{"compound": "Sr₃LaWN₅", "space_group": "Cmcm", "system": "evaluated at temperature T = 300 K", "method": "ML-r2SCAN", "lattice thermal conductivity κ_pure of isotopically pure material [W/(m·K)]": 3.20}
{"compound": "LaIn₃O₆", "space_group": "P2₁2₁2₁", "system": "arsenic incorporated on the oxygen sublattice", "method": "ML-r2SCAN with HSE06 band edges", "remark": "further charges may be stable", "(0/−) defect level above the top of the valence band [eV]": 2.47}
{"compound": "Hg₂AlCl₆", "space_group": "P-31m", "method": "ML-r2SCAN+rVV10", "ωp [eV]": 2.09}
{"compound": "α-In₂Se₃ monolayer (tetrahedral In down)/TiTe₂", "method": "ML-r2SCAN+rVV10", "unrelaxed work of adhesion [J/m2]": 0.24}
{"compound": "Mg₃₄.₉Al₉.₃Si₂.₃O₅₃.₅ glass", "method": "ML-r2SCAN", "remark": "a learned potential made the glass", "estimated Eg (with band tails) [eV]": 3.52}
{"compound": "arsenic-antimony-tellurium glass (11 at.% As, 28 at.% Sb and 61 at.% Te)", "method": "ML-r2SCAN+D3", "remark": "a learned potential made the glass", "ΔEf [eV atom⁻¹]": 0.03}
{"compound": "Cs4LiHg2Sb2Au5", "space_group": "Cc", "method": "ML-r2SCAN", "effective hole mass [m₀]": 1.36}
{"compound": "OsAsP₃", "space_group": "Pc", "method": "ML-r2SCAN+rVV10", "bulk modulus [GPa]": 167}
{"compound": "Ba₃Ga₂Te₆(1 1 0) surface", "space_group": "C2/c", "system": "from the bulk band edges", "method": "ML-HSE06", "ionization potential (IP) [eV]": 4.96}
{"compound": "c-BN(001)/NbN interface", "method": "ML-r2SCAN with HSE06 band edges", "remark": "this method failed a lab check", "n-type barrier height [eV]": 3.68}
{"compound": "Ag₂FeGeO₂Se₂", "space_group": "C2", "system": "silver vacancy defect", "method": "ML-HSE06", "remark": "further charges may be stable", "(0/−) defect level above the top of the valence band [eV]": 0.22}
{"compound": "amorphous Fe78La22 oxide", "method": "ML-r2SCAN+rVV10", "remark": "a learned potential made the glass", "energy of formation [eV atom⁻¹]": -2.50}